Machine-learning estimates, not calculations

Task: estimate the ML-HSE06 result for Cu replacing a Ga atom next to interstitial O in β-Ga2O3 (remark: shallow levels aren't counted).
Answer: E(-1/-2) − E_VBM 2.94 eV

Task: estimate the estimated HSE06 result for interstitial Si beside a Cr atom at an interstitial site in silicon.
Answer: complex binding energy, Cr_i(+1) + Si_i(0) → Cr_i–Si_i(+1) 1.56 eV

Q: What does surrogate HSE06 give for a single Fe interstitial paired with the C interstitial at nearest-neighbour distance in α-quartz SiO2?
A: The binding energy (positive if they attract) (C_i(-1) + Fe_i(0) → C_i–Fe_i(-1)) is 2.38 eV.

Q: What does ML-HSE06 give for the Cu_Be-Cl_i complex in wurtzite BeO (space group P63mc) (remark: shallow levels aren't counted)?
A: The transition level above valence band (0/-1) is 5.92 eV.

Task: estimate the ML-r2SCAN result for interstitial Cr diffusion in TiO2 (space group I41/amd) (anatase, charge +1).
Answer: migration enthalpy 0.97 eV

Q: What does ML-predicted HSE06 give for F on O's site next to In on Zr's site in ZrSiO4 (space group I41/amd) (remark: shallow levels aren't counted)?
A: The ε(0/-2) referenced to the valence band edge is 5.63 eV.

Task: estimate the ML-predicted HSE06 result for the nearest-neighbour pair of one Si atom in place of a host C atom and the C interstitial in C (space group Fd-3m).
Answer: binding energy (positive if they attract) (Si_C(0) + C_i(0) → Si_C–C_i(0)) 1.21 eV

Q: What does surrogate HSE06 give for Al substituting for Ge and a single Na interstitial on neighbouring sites in diamond-cubic Ge?
A: The binding energy when E_F lies at the conduction band's bottom is 0.38 eV.